Rough figures, taken from calculations and perturbed at random

crystal & symmetry & system & theory & remark & result \\
\hline
α-Al2O3 & - & nearest-neighbor pair of a silicon atom occupying an aluminum site and carbon substituting for oxygen & approximate HSE06 & - & neutral complex dissociation energy 4.8 eV \\
polar orthorhombic HfO2 & - & Ta on Hf's site next to interstitial H & approximate HSE06 & - & thermodynamic charge transition level (+2/0) from the valence band 4.04 eV \\
4H-SiC & P63mc & C on Si's site next to interstitial N & approximate HSE06 & C_Si–N_i(0) can rearrange into a lower defect; C_Si–N_i(-1) can rearrange into a lower defect; C_Si–N_i can rearrange into a lower defect & transition level above valence band (0/-1) 1.55 eV \\
α-quartz SiO2 & - & Mg_Si substitution next to phosphorus in place of one silicon atom & approximate HSE06 & the host may rearrange around Mg_Si–P_Si(+1); the host may rearrange around Mg_Si(0) & stabilization energy of the pair in Mg_Si(0) + P_Si(+1) → Mg_Si–P_Si(+1) 1.03 eV \\